Estimated by a model fitted to DFT

With ML-HSE06 hybrid DFT, we obtain for Cu on C's site next to vanadium (V, which isn't a vacancy) on C's site in 3C-SiC [F-43m] a binding energy E$_{b}$ for ($\mathrm{Cu_{C}}$–$\mathrm{vanadium_{C}}$)$^{+2}$ formed from $\mathrm{Cu_{C}}^{+1}$ + $\mathrm{vanadium_{C}}^{+1}$ (positive = bound) of 0.69 eV.